A fitted model's guesses for materials that may not exist (not calculations)

Calculations on crystalline Ti3Tl on amorphous ZrO2 with ML-r²SCAN (remark: a learned potential made the glass) yield a W_sep (unrelaxed) of 3.78 J m⁻².

Calculations on the interface between crystalline In and a-Al2O3, with 2 O/nm² at the interface with ML-r²SCAN (remark: a learned potential made the glass) yield a W_sep (unrelaxed) of 1.62 J m⁻².

Calculations on the interface between crystalline NiW and a-ZrO2 with ML-r²SCAN (remark: a learned potential made the glass) yield a W_sep (unrelaxed) of 3.09 J m⁻².

With ML-r²SCAN, we obtain for the interface between In3Bi and a-HfSiO4 (remark: a learned potential made the glass) a W_sep (unrelaxed) of 0.23 J m⁻².

With ML-r²SCAN, we obtain for the interface between Sr3Sb and a-HfO2 (remark: a learned potential made the glass) a W_sep (unrelaxed) of 2.55 J m⁻².

With ML-r²SCAN, we obtain for crystalline Cu3Pd on amorphous HfO2 (remark: a learned potential made the glass) a W_sep (unrelaxed) of 0.96 J m⁻².

With ML-r²SCAN, we obtain for the interface between Sc3Be and a-ZrO2 (remark: a learned potential made the glass) a W_sep (unrelaxed) of 4.86 J m⁻².

With ML-r²SCAN, we obtain for the interface between crystalline Ru3Ta and a-HfSiO4 (remark: a learned potential made the glass) a W_sep (unrelaxed) of 1.72 J m⁻².

Calculations on the interface between largely disordered LaW and a-Al2O3, with 7 O/nm² at the interface with ML-r²SCAN (remark: a learned potential made the glass) yield a W_sep (unrelaxed) of 2.69 J m⁻².

Calculations on the interface between Tc3Ag and a-HfO2 with ML-r²SCAN (remark: a learned potential made the glass) yield a W_sep (unrelaxed) of 1.21 J m⁻².

Calculations on the interface between largely disordered PtAu and a-Al2O3 with ML-r²SCAN (remark: a learned potential made the glass) yield a W_sep (unrelaxed) of 0.91 J m⁻².

With ML-r²SCAN, we obtain for the interface between largely disordered Zn3Ir and a-HfO2, with 7 O/nm² at the interface (remark: a learned potential made the glass) a W_sep (unrelaxed) of 3.33 J m⁻².

Calculations on the interface between Pt3La and a-Al2O3, with 2 O/nm² at the interface with ML-r²SCAN (remark: a learned potential made the glass) yield a W_sep (unrelaxed) of 2.43 J m⁻².

With ML-r²SCAN, we obtain for Lu3Pd on amorphous HfO2 (remark: a learned potential made the glass) a W_sep (unrelaxed) of 3.90 J m⁻².

With ML-r²SCAN, we obtain for the interface between Ta3Ca and a-ZrO2 (remark: a learned potential made the glass) a W_sep (unrelaxed) of 2.96 J m⁻².

Calculations on the interface between largely disordered AuLa and a-ZrO2 with ML-r²SCAN (remark: a learned potential made the glass) yield a W_sep (unrelaxed) of 3.79 J m⁻².

Calculations on Ni3Cu on amorphous SiO2 with ML-r²SCAN (remark: a learned potential made the glass) yield a W_sep (unrelaxed) of 0.72 J m⁻².

Calculations on the interface between crystalline W3MoN4 and a-SiO2 with ML-r²SCAN (remark: a learned potential made the glass) yield a W_sep (unrelaxed) of 0.67 J m⁻².

With ML-r²SCAN, we obtain for the interface between BaZr and a-HfO2, with 4.5 O/nm² at the interface (remark: a learned potential made the glass) a W_sep (unrelaxed) of 2.89 J m⁻².

With ML-r²SCAN, we obtain for the interface between Ta3Fe and a-ZrO2 (remark: a learned potential made the glass) a W_sep (unrelaxed) of 3.69 J m⁻².

Calculations on the interface between LaSc and a-HfSiO4, with 7 O/nm² at the interface with ML-r²SCAN (remark: a learned potential made the glass) yield a W_sep (unrelaxed) of 2.61 J m⁻².

With ML-r²SCAN, we obtain for the interface between crystalline Hf3YN4 and a-Al2O3, with 4.5 O/nm² at the interface (remark: a learned potential made the glass) a W_sep (unrelaxed) of 4.56 J m⁻².

Calculations on the interface between In3Hf and a-SiO2 with ML-r²SCAN (remark: a learned potential made the glass) yield a W_sep (unrelaxed) of 0.14 J m⁻².

With ML-r²SCAN, we obtain for the interface between crystalline W3PtC4 and a-ZrO2 (remark: a learned potential made the glass) a W_sep (unrelaxed) of 1.78 J m⁻².

Calculations on PdSc on amorphous HfO2 with ML-r²SCAN (remark: a learned potential made the glass) yield a W_sep (unrelaxed) of 3.23 J m⁻².

With ML-r²SCAN, we obtain for AlBe on amorphous ZrO2 (remark: a learned potential made the glass) a W_sep (unrelaxed) of 2.55 J m⁻².

With ML-r²SCAN, we obtain for largely disordered TiZn on amorphous Al2O3 (remark: a learned potential made the glass) a W_sep (unrelaxed) of 2.92 J m⁻².

Calculations on the interface between SiLa and a-ZrO2 with ML-r²SCAN (remark: a learned potential made the glass) yield a W_sep (unrelaxed) of 3.03 J m⁻².

With ML-r²SCAN, we obtain for the interface between crystalline Zr3TiC4 and a-Al2O3, with 2 O/nm² at the interface (remark: a learned potential made the glass) a W_sep (unrelaxed) of 3.27 J m⁻².

Calculations on the interface between crystalline Ir3Al and a-HfSiO4 with ML-r²SCAN (remark: a learned potential made the glass) yield a W_sep (unrelaxed) of 1.37 J m⁻².

Calculations on the interface between crystalline NbRu and a-HfO2 with ML-r²SCAN (remark: a learned potential made the glass) yield a W_sep (unrelaxed) of 3.18 J m⁻².